Within ML-r2SCAN+rVV10, C16H13F3O3 in No. 146 is found to have a hole mass (in the ab plane) of 12.7 m_e.